Learned estimates of DFT results for materials that may not exist (not simulated directly):

compound, space group, functional, estimated least direct gap [eV]
MgSeO4, Cmcm, ML-HSE06, 5.4
Al4CdP4S, R3m, ML-r2SCAN+rVV10, 2.6